At the ML-r²SCAN with HSE06's shift level, amorphous Bi51Si45Ge4 oxide (remark: a learned potential made the glass; this method failed a lab check) shows a predicted optical gap E_opt from Tauc extrapolation of 4.05 eV.
At the ML-r²SCAN with HSE06's shift level, amorphous Hf₀.₃₆La₀.₃₂Zr₀.₃₂O₁.₈₄ (remark: a learned potential made the glass; this method failed a lab check) shows a predicted optical gap E_opt from Tauc extrapolation of 5.30 eV.
According to ML-r²SCAN with HSE06's shift, amorphous Zr₀.₇₅La₀.₂₅OxNy (N/(N+O) = 0.25) (remark: a learned potential made the glass; this method failed a lab check) has a predicted optical gap E_opt from Tauc extrapolation of 3.49 eV.
At the ML-r²SCAN with HSE06's shift level, amorphous Si₀.₆₈Ga₀.₃₂O₁.₈₄ (remark: a learned potential made the glass; this method failed a lab check) shows a predicted optical gap E_opt from Tauc extrapolation of 5.01 eV.
According to ML-r²SCAN with HSE06's shift, amorphous Ti₀.₉₁Na₀.₀₉O₁.₈₆₅ (remark: a learned potential made the glass; this method failed a lab check) has a predicted optical gap E_opt from Tauc extrapolation of 4.03 eV.
According to ML-r²SCAN with HSE06's shift, amorphous Pb71Pd29 oxide (remark: a learned potential made the glass; this method failed a lab check) has a predicted optical gap E_opt from Tauc extrapolation of 2.79 eV.
According to ML-r²SCAN with HSE06's shift, amorphous Si₀.₄₈Al₀.₃₂Ti₀.₁₁Mg₀.₀₉O₁.₇₅ (remark: a learned potential made the glass; this method failed a lab check) has a predicted optical gap E_opt from Tauc extrapolation of 4.52 eV.
According to ML-r²SCAN with HSE06's shift, amorphous Zr₀.₃₆La₀.₂₇Hf₀.₂₂Y₀.₁₅O₁.₇₉ (remark: a learned potential made the glass; this method failed a lab check) has a predicted optical gap E_opt from Tauc extrapolation of 5.28 eV.
According to ML-r²SCAN with HSE06's shift, amorphous Zn₀.₄₃Ga₀.₃₉W₀.₁₈O₁.₅₅₅ (remark: a learned potential made the glass; this method failed a lab check) has a predicted optical gap E_opt from Tauc extrapolation of 3.88 eV.
At the ML-r²SCAN with HSE06's shift level, amorphous Si₀.₅₃B₀.₃₄Hf₀.₁₃OxNy (N/(N+O) = 0.07) (remark: a learned potential made the glass; this method failed a lab check) shows a predicted optical gap E_opt from Tauc extrapolation of 5.85 eV.
At the ML-r²SCAN with HSE06's shift level, amorphous As₇₄B₁₁Te₁₅ (remark: a learned potential made the glass; this method failed a lab check) shows a predicted optical gap E_opt from Tauc extrapolation of 0.80 eV.
According to ML-r²SCAN with HSE06's shift, amorphous Al₀.₅₃B₀.₂₅Y₀.₂₂O₁.₅ (remark: a learned potential made the glass; this method failed a lab check) has a predicted optical gap E_opt from Tauc extrapolation of 6.22 eV.
According to ML-r²SCAN with HSE06's shift, amorphous Pb₀.₅₈Al₀.₄₂O₁.₂₁ (remark: a learned potential made the glass; this method failed a lab check) has a predicted optical gap E_opt from Tauc extrapolation of 3.10 eV.
At the ML-r²SCAN with HSE06's shift level, amorphous Ge₂₀Se₃₅Te₄₅ (remark: a learned potential made the glass; this method failed a lab check) shows a predicted optical gap E_opt from Tauc extrapolation of 0.92 eV.
At the ML-r²SCAN with HSE06's shift level, amorphous Zr44W40Si16 oxide (remark: a learned potential made the glass; this method failed a lab check) shows a predicted optical gap E_opt from Tauc extrapolation of 4.32 eV.
At the ML-r²SCAN with HSE06's shift level, amorphous Si₀.₆₅Ta₀.₃₁Te₀.₀₄O₂.₁₅₅ (remark: a learned potential made the glass; this method failed a lab check) shows a predicted optical gap E_opt from Tauc extrapolation of 5.11 eV.
According to ML-r²SCAN with HSE06's shift, amorphous Al₀.₆₃Si₀.₂₉La₀.₀₈OxNy (N/(N+O) = 0.17) (remark: a learned potential made the glass; this method failed a lab check) has a predicted optical gap E_opt from Tauc extrapolation of 5.60 eV.
At the ML-r²SCAN with HSE06's shift level, amorphous Sn₀.₇₈Hf₀.₁₃Zn₀.₀₉O₁.₉₁ (remark: a learned potential made the glass; this method failed a lab check) shows a predicted optical gap E_opt from Tauc extrapolation of 2.56 eV.
At the ML-r²SCAN with HSE06's shift level, amorphous Ca₀.₉P₀.₁ (remark: a learned potential made the glass; this method failed a lab check) shows a predicted optical gap E_opt from Tauc extrapolation of 2.28 eV.
According to ML-r²SCAN with HSE06's shift, amorphous Sb32Si5Se63 (remark: a learned potential made the glass; this method failed a lab check) has a predicted optical gap E_opt from Tauc extrapolation of 1.50 eV.
At the ML-r²SCAN with HSE06's shift level, amorphous Y55Ni45 oxynitride with 39% N (remark: a learned potential made the glass; this method failed a lab check) shows a predicted optical gap E_opt from Tauc extrapolation of 3.03 eV.
According to ML-r²SCAN with HSE06's shift, amorphous Sb₄₉Se₃₄Sn₁₇ (remark: a learned potential made the glass; this method failed a lab check) has a predicted optical gap E_opt from Tauc extrapolation of 0.36 eV.
At the ML-r²SCAN with HSE06's shift level, amorphous In71Si29 oxide (remark: a learned potential made the glass; this method failed a lab check) shows a predicted optical gap E_opt from Tauc extrapolation of 2.86 eV.
At the ML-r²SCAN with HSE06's shift level, amorphous As83Al17 oxide (remark: a learned potential made the glass; this method failed a lab check) shows a predicted optical gap E_opt from Tauc extrapolation of 4.52 eV.
At the ML-r²SCAN with HSE06's shift level, amorphous Mg₀.₈₁P₀.₁₉O₁.₂₈₅ (remark: a learned potential made the glass; this method failed a lab check) shows a predicted optical gap E_opt from Tauc extrapolation of 5.17 eV.
At the ML-r²SCAN with HSE06's shift level, amorphous Ta54W40Sc6 oxide (remark: a learned potential made the glass; this method failed a lab check) shows a predicted optical gap E_opt from Tauc extrapolation of 4.19 eV.
According to ML-r²SCAN with HSE06's shift, amorphous Fe63Si37 oxide (remark: a learned potential made the glass; this method failed a lab check) has a predicted optical gap E_opt from Tauc extrapolation of 4.26 eV.
At the ML-r²SCAN with HSE06's shift level, amorphous Zr82Mo18 oxynitride with 88% N (remark: a learned potential made the glass; this method failed a lab check) shows a predicted optical gap E_opt from Tauc extrapolation of 2.66 eV.
According to ML-r²SCAN with HSE06's shift, amorphous Hf84Ni16 oxide (remark: a learned potential made the glass; this method failed a lab check) has a predicted optical gap E_opt from Tauc extrapolation of 4.85 eV.
According to ML-r²SCAN with HSE06's shift, amorphous As₁₈Ge₁₅S₆₇ (remark: a learned potential made the glass; this method failed a lab check) has a predicted optical gap E_opt from Tauc extrapolation of 2.40 eV.
According to ML-r²SCAN with HSE06's shift, amorphous Si58Ge42 oxynitride with 31% N (remark: a learned potential made the glass; this method failed a lab check) has a predicted optical gap E_opt from Tauc extrapolation of 4.35 eV.
According to ML-r²SCAN with HSE06's shift, amorphous Si₀.₈₅B₀.₀₆Al₀.₀₄Ba₀.₀₅OxNy (N/(N+O) = 0.27) (remark: a learned potential made the glass; this method failed a lab check) has a predicted optical gap E_opt from Tauc extrapolation of 5.51 eV.